These calculated values have been blurred a little, so none is exact.

Going by approximate HSE06, the metastable (−1/−2) double acceptor level below the conduction band for carbon substituting for oxygen paired with scandium substituting for zirconium in m-zirconia should be 2.11 eV.
Using approximate HSE06, we find that the binding energy of the complex ((N_P-V_Ga)⁻³ from N_P⁰ + V_Ga⁻³, positive = bound) for nitrogen substituting for phosphorus paired with a gallium vacancy in zinc-blende gallium phosphide (F-43m, #216) (remark: N_P–v_Ga can rearrange into a lower defect; v_Ga can rearrange into a lower defect) is about 0.0 eV.
In approximate r2SCAN+rVV10 with HSE06 band edges, the valence band offset (PtSTe relative to PtSeS) associated with the 2D heterostructure PtSeS/PtSTe (remark: this method failed a lab check: barrier for holes) is about 1.3 eV.
Approximate HSE06 | Al on Zr's site next to Sc on Zr's site in monoclinic ZrO2 (P21/c) | binding energy of the complex ((Al_Zr-Sc_Zr)⁻² from Al_Zr⁻¹ + Sc_Zr⁻¹, positive = bound) | -0.39 eV
The approximate r2SCAN+rVV10 with HSE06 band edges conduction band offset (TaBO₄ relative to Rb₂Te) for I41/amd TaBO4(100) on Fm-3m Rb2Te(110) is 0.8 eV.
For reference, the approximate r2SCAN+rVV10 ideal work of separation (unrelaxed) for monolayer PtSe2 on Ca2N (remark: the sheet didn't stay whole) is about 2.3 J m-2.
Method: approximate HSE06; property: (+2/+1) double donor level below the conduction band; structure: silicon substituting for aluminum paired with an oxygen vacancy in rhombohedral lanthanum aluminate (R-3c, #167); value: about 1.55 eV.
For carbon substituting for oxygen paired with carbon substituting for oxygen in monoclinic zirconia (remark: a level of C_O–C_O may be missing), the approximate PBE0 binding energy of the complex ((C_O-C_O)⁻² from C_O⁻² + C_O⁰, positive = bound) is 2.26 eV.
Property: (+2/+1) double donor level above the valence band; system: Cu on Zn's site next to Sn on Zn's site in wurtzite ZnO (P63mc); approximate r2SCAN value: -0.4 eV.
For Cd on Ga's site next to Zn on Ga's site in zinc-blende GaP (F-43m), the approximate HSE06 (−1/−2) double acceptor level above the valence band is 0.77 eV.
The approximate HSE06 + SOC prediction for the conduction band offset (Ge relative to Zn₀.₇₅Mg₀.₂₅S₀.₁₂₅Se₀.₈₇₅) of the Zn₀.₇₅Mg₀.₂₅S₀.₁₂₅Se₀.₈₇₅/Ge interface on a (110) Ge substrate (remark: this method failed a lab check: barrier for electrons) is about -0.1 eV.
Method: approximate r2SCAN; property: E_seg at the most stable site; structure: Zr solute in Mo at 500 K; value: about -0.9 eV.
Turning to the ThN(111)/SiGe(110) contact (remark: this method failed a lab check: a barrier's change between two metals on one substrate), the approximate r2SCAN+rVV10 with HSE06 band edges p-type Schottky barrier height amounts to about 0.2 eV.
